# ML estimates for real and hypothetical materials (not calculations)

LuPtAl4 in #63 by ML-r²SCAN -> predicted band gap 0.00 eV